Zn₆NbO₁₆As₃ (space group P1), Os substitutional on Nb; an ML model of the study of a defect (r²SCAN, against HSE06's band edges) (remark: further charges may be stable); defect's formation energy in mid-gap, under the growth that favours it: 0.67 eV
a-Ge₀.₅₂Y₀.₄₈O₁.₁₃N₀.₄₂; an ML model of a learned potential; density: 4.68 g/cm³